Estimates for ideal, clean interfaces

Task: estimate the surrogate r2SCAN+rVV10 result for hexagonal LaCu2(0001)/hexagonal Nb4AlC3(0001).
Answer: work per unit area to separate the interface into two free surfaces 3.6 J/m²

Q: What does surrogate r2SCAN+rVV10 give for P21/m TaSe3(001) on Cmcm BaPd(010)?
A: The work per unit area to separate the interface into two free surfaces is 1.3 J/m².